## CoBa4O4S [P-1]
ML-r2SCAN shifted to the HSE06 gap results
optical anisotropy Δn in the long-wavelength limit: 0.037

## Ir15Fe5Ga8Hf12 [P21]
ML-DFT-r2SCAN results
density of states at the Fermi energy: 0.295 per eV per atom